Q: What does ML-r2SCAN give for HfO2 with a Re3Ti overlayer (remark: a learned potential made the glass; this method failed a lab check)?
A: The effective work function of the metal on the dielectric is 3.8 eV.

Task: estimate the ML-r2SCAN result for the (1 0 2) surface of tetragonal ordered SrGe0.5Si0.5N2 in I-42m.
Answer: VBM depth below vacuum 3.3 eV

Task: estimate the ML-r²SCAN+rVV10 with HSE06 band edges result for BeTe(110) deposited on InGaO3(11-20).
Answer: VBO (BeTe − InGaO3) 3.1 eV

Task: estimate the ML-r2SCAN result for amorphous Sb55In23Ge22 oxide (remark: a learned potential made the glass).
Answer: static k value 14